Estimates, from a fitted model

For each compound: ML-estimated thermal conductivity [W m⁻¹ K⁻¹]; ML-estimated enthalpy of formation [eV/atom]; ML-estimated bulk modulus [GPa]; ML-estimated Debye temperature θ_D [K]; ML-estimated melting temperature [kelvin]
barium selenide Ba<sub>4</sub>Se<sub>5</sub>: 1.09 -2.11 38.5 186 1630
Nb<sub>0.4</sub>Mo<sub>0.6</sub> intermetallic: 125 -0.12 227 389 2518
Zr<sub>3</sub>Ga<sub>8</sub>Se<sub>2</sub>S<sub>3</sub>: 11.8 -0.97 79 301 1266
Na<sub>5</sub>ReAs<sub>4</sub>S<sub>4</sub>O<sub>24</sub>: 2.07 -1.68 31.3 317 795
Ba0.54Sr0.46F2: 3.52 -4.20 59 311 1543
potassium praseodymium silver sulfide KPr<sub>2</sub>Ag<sub>3</sub>S<sub>5</sub>: 0.77 -1.37 53 237 1311
As<sub>2</sub>NiSe<sub>4</sub>: 2.32 -0.23 31.1 195 798
In<sub>2</sub>Sn intermetallic: 38.0 -0.04 41.6 126 372
cesium zinc fluoride CsZnF<sub>3</sub>: 2.01 -2.86 43.3 272 991
nickel molybdenum selenide NiMoSe<sub>3</sub>: 3.49 -0.54 57 238 1236
Zr<sub>2</sub>Ir<sub>0.96</sub>Os<sub>0.04</sub> intermetallic: 8.9 -0.70 135 208 1881
Ca<sub>3</sub>(SnAs<sub>2</sub>)<sub>2</sub>: 2.17 -0.86 50 270 1388
K3VSe4: 0.87 -1.14 17.7 159 978
Sr<sub>15</sub>Co<sub>2</sub>Se<sub>6</sub>S<sub>12</sub>: 1.35 -2.14 52 278 1708
Al0.95Tm0.05Pd: 41.0 -0.89 157 360 1837
SnGeTe<sub>3</sub>: 1.22 -0.19 28.3 151 788